Predictions of a model fitted to DFT for real and hypothetical materials (not simulated directly).

[ML-r2SCAN+U] Y2NiB4O10 (P21/c): estimated change in band gap per unit volumetric strain = -1.6 eV
[ML-r2SCAN with HSE06's shift] amorphous Al0.37Ga0.35Si0.28O1.193N0.298 (remark: a learned potential made the glass; this method failed a lab check): index of refraction at 633 nm = 1.78